# A fitted model's guesses (not simulated directly)

With ML-r2SCAN, we obtain for a W₅Si₃/Si(110) Schottky contact, with Cl segregated at the interface an interface energy of 1.23 J/m².